Approximate values from a learned model for known or invented materials:

37.9B2O3-62.1HfO2 glass (mol%) by ML-DFT (r2SCAN) (remark: a learned potential made the glass) → DC dielectric constant 10.0
47.3ZrO2-18.3Al2O3-34.3HfO2 glass (mol%) by ML-DFT (r2SCAN) (remark: a learned potential made the glass) → DC dielectric constant 18.0
69TiO2-21HfO2-10PbO glass (mol%) by ML-DFT (r2SCAN) (remark: a learned potential made the glass) → DC dielectric constant 27.8
amorphous Zn30In27Ga28Ge15 oxide by ML-DFT (r2SCAN) (remark: a learned potential made the glass) → DC dielectric constant 12.8
77.3TiO2-15.3Bi2O3-7.4La2O3 glass (mol%) by ML-DFT (r2SCAN) (remark: a learned potential made the glass) → DC dielectric constant 30.7
96.9SiO2-3.1Ga2O3 glass (mol%) by ML-DFT (r2SCAN) (remark: a learned potential made the glass) → DC dielectric constant 3.95
46.6In2O3-22.9Al2O3-30.5ZnO glass (mol%) by ML-DFT (r2SCAN) (remark: a learned potential made the glass) → DC dielectric constant 13.6
amorphous Al56Si27Ca17 oxynitride with 25% N by ML-DFT (r2SCAN) (remark: a learned potential made the glass) → DC dielectric constant 9.0
amorphous Ag36Ge24Zr40 by ML-DFT (r2SCAN) (remark: a learned potential made the glass) → DC dielectric constant 19.7
37.9La2O3-62.1TiO2 glass (mol%) by ML-DFT (r2SCAN) (remark: a learned potential made the glass) → DC dielectric constant 24.2
35.7Al2O3-57.1HfO2-7.1Ta2O5 glass (mol%) by ML-DFT (r2SCAN) (remark: a learned potential made the glass) → DC dielectric constant 14.0
amorphous Si73Al12Ba7P8 oxide by ML-DFT (r2SCAN) (remark: a learned potential made the glass) → DC dielectric constant 4.90
54.6ZrO2-36.1TiO2-9.3Al2O3 glass (mol%) by ML-DFT (r2SCAN) (remark: a learned potential made the glass) → DC dielectric constant 22.4
Al0.46Zr0.32Si0.14Te0.08O0.777N0.662 glass by ML-DFT (r2SCAN) (remark: a learned potential made the glass) → DC dielectric constant 15.8
77.9SnO2-11.6In2O3-4.7Ga2O3-5.8TiO2 glass (mol%) by ML-DFT (r2SCAN) (remark: a learned potential made the glass) → DC dielectric constant 15.1
35B2O3-57.1SiO2-7.9La2O3 glass (mol%) by ML-DFT (r2SCAN) (remark: a learned potential made the glass) → DC dielectric constant 5.53
82Ta2O5-12B2O3-6La2O3 glass (mol%) by ML-DFT (r2SCAN) (remark: a learned potential made the glass) → DC dielectric constant 17.5
35.1La2O3-64.9SiO2 glass (mol%) by ML-DFT (r2SCAN) (remark: a learned potential made the glass) → DC dielectric constant 14.6
amorphous Ge48Ti32Te17Bi3 oxide by ML-DFT (r2SCAN) (remark: a learned potential made the glass) → DC dielectric constant 12.7
94.2In2O3-5.8GeO2 glass (mol%) by ML-DFT (r2SCAN) (remark: a learned potential made the glass) → DC dielectric constant 15.9
Si55O45 glass (2.301 g/cc) by ML-DFT (r2SCAN) (remark: a learned potential made the glass) → DC dielectric constant 9.1
Y71F29 glass (1.919 g/cc) by ML-DFT (r2SCAN) (remark: a learned potential made the glass) → DC dielectric constant 15.6
amorphous Al40Ge38Ti22 oxide by ML-DFT (r2SCAN) (remark: a learned potential made the glass) → DC dielectric constant 10.3
amorphous Ga32In31Al23Sn14 oxide by ML-DFT (r2SCAN) (remark: a learned potential made the glass) → DC dielectric constant 12.7
62.4SnO2-31.7WO3-5.8Ga2O3 glass (mol%) by ML-DFT (r2SCAN) (remark: a learned potential made the glass) → DC dielectric constant 13.1
89.9CaO-5.8Y2O3-4.2TiO2 glass (mol%) by ML-DFT (r2SCAN) (remark: a learned potential made the glass) → DC dielectric constant 14.5
Ge30Te52Se18 glass by ML-DFT (r2SCAN) (remark: a learned potential made the glass) → DC dielectric constant 20.2
53.8Ga2O3-27.7SnO2-18.5ZnO glass (mol%) by ML-DFT (r2SCAN) (remark: a learned potential made the glass) → DC dielectric constant 12.3
Si0.57Zr0.25Ca0.18O0.872N0.632 glass by ML-DFT (r2SCAN) (remark: a learned potential made the glass) → DC dielectric constant 12.2
Si0.71La0.15Y0.14O1.54N0.21 glass by ML-DFT (r2SCAN) (remark: a learned potential made the glass) → DC dielectric constant 9.3
Al33C45H22 glass (2.248 g/cc) by ML-DFT (r2SCAN) (remark: a learned potential made the glass) → DC dielectric constant 10.3
amorphous Sr22S60Te18 by ML-DFT (r2SCAN) (remark: a learned potential made the glass) → DC dielectric constant 15.1